the In₀.₅Al₀.₅As₀.₁₂₅P₀.₈₇₅/AlAsP (P fraction 0.1875) interface (substrate: GaAs₀.₅P₀.₅(110)) was studied in ML-HSE06 with spin–orbit coupling (remark: this method failed a lab check), where its valence band lineup (In₀.₅Al₀.₅As₀.₁₂₅P₀.₈₇₅ measured from AlAs₀.₈₁₂₅P₀.₁₈₇₅) equals 0.01 eV.
ZnS0.1875Se0.8125/Zn0.1875Mg0.8125S on GaAs(001) was studied in ML-HSE06 with spin–orbit coupling (remark: this method failed a lab check), where its valence band lineup (ZnS₀.₁₈₇₅Se₀.₈₁₂₅ measured from Zn₀.₁₈₇₅Mg₀.₈₁₂₅S) equals 1.36 eV.